Estimated by a model fitted to DFT

{"formula": "Y(0001)/BaSO4(100) (baryte structure) stack", "xc": "ML-r2SCAN+rVV10", "remark": "this method failed a lab check: a work of adhesion's change between two substrates", "ideal work of separation (W_sep) [J/m^2]": 1.17}
{"formula": "hexagonal BN(0001) grown on NaO(10-10)", "xc": "ML-r2SCAN+rVV10", "separation work [J/m^2]": 0.46}
{"formula": "Hf2Ge(211) grown on Cr5B3(101)", "xc": "ML-r2SCAN+rVV10", "separation work [J/m^2]": 4.75}
{"formula": "Al4CO4(010) grown on Mg2SiO4(100)", "xc": "ML-r2SCAN+rVV10", "separation work [J/m^2]": 0.84}
{"formula": "ThP(100) grown on NdCd(110)", "xc": "ML-r2SCAN+rVV10", "separation work [J/m^2]": 1.55}
{"formula": "P21/c MoO2(10-1) on I4/mmm Ba2ZrO4(110)", "xc": "ML-r2SCAN+rVV10", "remark": "this method failed a lab check: work of separation", "separation work [J/m^2]": 1.56}
{"formula": "TiGe2(111) grown on RbTmS2(10-11)", "xc": "ML-r2SCAN+rVV10", "remark": "this method failed a lab check: work of separation", "separation work [J/m^2]": 0.56}
{"formula": "BaBiO3(111) grown on InP(100)", "xc": "ML-r2SCAN+rVV10", "separation work [J/m^2]": 1.8}
{"formula": "La3TaO7(100) grown on CdP2(110)", "xc": "ML-r2SCAN+rVV10", "separation work [J/m^2]": 1.11}
{"formula": "KYS2(10-14) grown on NaHF2(01-12)", "xc": "ML-r2SCAN+rVV10", "separation work [J/m^2]": 0.41}
{"formula": "Nb3Pt(110) grown on SrAl4O7(001)", "xc": "ML-r2SCAN+rVV10", "remark": "this method failed a lab check: work of separation", "separation work [J/m^2]": 2.17}
{"formula": "Mo3Ga(111) grown on SnSe2(0001)", "xc": "ML-r2SCAN+rVV10", "remark": "this method failed a lab check: work of separation", "separation work [J/m^2]": 3.54}